Output of a DFT surrogate for real and hypothetical materials (not calculations).

Compound, Functional, Ideal work of separation (unrelaxed) [J/m²]
monolayer InSe on Re(0001), ML-r2SCAN+rVV10, 2.33
Ni(110)/monolayer GaSe junction, ML-r2SCAN+rVV10, 1.13
NiSi₂(111)/monolayer GaSe junction, ML-r2SCAN+rVV10, 0.32
CuZn(110)/monolayer Bi₂Se₃ junction, ML-r2SCAN+rVV10, 1.03